- monolayer MoTe2 on NiSi2(110): ML-r2SCAN+rVV10 unrelaxed separation energy per unit area 0.40 J/m2